These calculated values have been blurred a little, so none is exact.

In approximate DFT-r2SCAN, the energy of the lowest-lying structure found with net charge -1 and pair distance 4.5 Å, referenced to the closest pair associated with a nearest-neighbor N(O)–Al(Y) pair in cubic Y2O3 (Ia-3, No. 206) is about 0.26 eV.
Method: approximate DFT-r2SCAN; property: energy of the lowest-lying structure found with net charge -2 and pair distance 4.18 Å, referenced to the closest pair; structure: a nearest-neighbor Ti(Hf)–C(O) pair in HfO2 (Pca2_1, No. 29); value: about 0.49 eV.
Note that the approximate DFT-r2SCAN energy of the lowest-lying structure found with net charge +3 and pair distance 4.33 Å, referenced to the closest pair for Si on Al's site next to a vacancy of O in α-Al2O3 (R-3c) (remark: Si_Al–v_O can rearrange into a lower defect) is -0.15 eV.
Checked the approximate DFT-r2SCAN energy of the lowest-lying structure found with net charge 0 and pair distance 4.49 Å, referenced to the closest pair for a nearest-neighbor Zn(Ga)–F(O) pair in beta-Ga2O3 (C2/m, No. 12) and got 0.3 eV.
